Estimated by a model fitted to DFT

Compound & Symmetry & Case & Functional & Migration barrier [eV] \\
\hline
hexagonal Si$_3$N$_4$ & P6$_3$/m, #176 & zirconium hopping between interstitial positions, β-phase, charge state +4 & ML-predicted r²SCAN & 0.74 \\
Ge & Fd-3m & Se migration by the vacancy mechanism, diamond-cubic, on Ge's site, paired with a vacancy of Ge, charge -2 & ML-estimated r²SCAN & 1.35 \\
cubic MgO & Fm-3m, #225 & arsenic hopping between interstitial positions, rock-salt, charge state +1 & estimated r²SCAN & 1 \\
rhombohedral YOF & R-3m, #166 & hafnium hopping between interstitial positions, rhombohedral, charge state +4 & ML-predicted r²SCAN & 2.43 \\
cubic AlAs & F-43m, #216 & chlorine–vacancy pair moving on the arsenic sublattice, zinc-blende, charge state +3 & estimated HSE06 & 2.41 \\
monoclinic Ga$_2$O$_3$ & C2/m, #12 & niobium–vacancy pair moving on the gallium sublattice, β-phase, charge state -1 & ML-predicted HSE06 & 2.73 \\
InP & F-43m & C migration by the interstitial mechanism, zinc-blende, charge +4 & ML-r²SCAN & 1.67 \\
TiSi2 & Fddd & As migration by the vacancy mechanism, C54, on Ti's site, paired with a vacancy of Ti & surrogate r²SCAN & 3.75 \\
cubic Y$_2$O$_3$ & Ia-3, #206 & palladium hopping between interstitial positions, bixbyite, charge state +3 & ML-r²SCAN & 1.63 \\
trigonal GeO$_2$ & P3$_1$21, #152 & vanadium hopping between interstitial positions, α-quartz, charge state +3 & ML-predicted r²SCAN & 0.9 \\
cubic In$_2$O$_3$ & Ia-3, #206 & tellurium hopping between interstitial positions, bixbyite, charge state 0 & ML-predicted HSE06 & 1.28 \\
rhombohedral LaAlO$_3$ & R-3c, #167 & germanium hopping between interstitial positions, rhombohedral, charge state 0 & estimated r²SCAN & 1.01 \\
hexagonal SiC & P6$_3$mc, #186 & nitrogen hopping between interstitial positions, 4H, charge state +1 & ML-predicted r²SCAN & 2.52 \\
monoclinic ZrO$_2$ & P2$_1$/c, #14 & chlorine–vacancy pair moving on the oxygen sublattice, monoclinic, charge state -1 & surrogate HSE06 & 3 \\
cubic C & Fd-3m, #227 & hafnium hopping between interstitial positions, diamond-cubic, charge state +4 & estimated r²SCAN & 2.96 \\
SnO2 & P42/mnm & W migration by the interstitial mechanism, rutile, charge +1 & surrogate r²SCAN & 1.16 \\
cubic CdTe & F-43m, #216 & tin hopping between interstitial positions, zinc-blende, charge state +1 & ML-r²SCAN & 0.68 \\
cubic Ir & Fm-3m, #225 & fluorine hopping between interstitial positions, fcc & surrogate r²SCAN & 1.13 \\
hexagonal ZnO & P6$_3$mc, #186 & phosphorus hopping between interstitial positions, wurtzite, charge state +1 & estimated r²SCAN & 1.09 \\
cubic ZnS & F-43m, #216 & tellurium–vacancy pair moving on the sulfur sublattice, zinc-blende, charge state 0 & surrogate r²SCAN & 2.79 \\
cubic GaAs & F-43m, #216 & chromium hopping between interstitial positions, zinc-blende, charge state 0 & ML-estimated r²SCAN & 0.55 \\
cubic GaP & F-43m, #216 & palladium hopping between interstitial positions, zinc-blende, charge state +1 & estimated HSE06 & 0.44 \\
tetragonal SnO & P4/nmm, #129 & sulfur–vacancy pair moving on the oxygen sublattice, tetragonal, charge state +2 & estimated r²SCAN & 1.49 \\
hexagonal BeO & P6$_3$mc, #186 & nitrogen hopping between interstitial positions, wurtzite, charge state +1 & estimated HSE06 & 2.3 \\
monoclinic Al$_2$O$_3$ & C2/m, #12 & tungsten hopping between interstitial positions, θ-phase, charge state +3 & surrogate r²SCAN & 1.5 \\
cubic Cu$_2$O & Pn-3m, #224 & bromine hopping between interstitial positions, cuprite, charge state -1 & surrogate r²SCAN & 0.28 \\
cubic BAs & F-43m, #216 & ruthenium hopping between interstitial positions, zinc-blende, charge state +2 & ML-r²SCAN & 2.43 \\